Crystal & Functional & Remark & Density [g/cm^3] \\
\hline
a-Sb$_{24}$Te$_{9}$Se$_{67}$ (at.%) & ML-r²SCAN+rVV10 & a learned potential made the glass & 5.05 \\
amorphous Ni38P52Al10 & ML-r2SCAN & a learned potential made the glass & 4.79 \\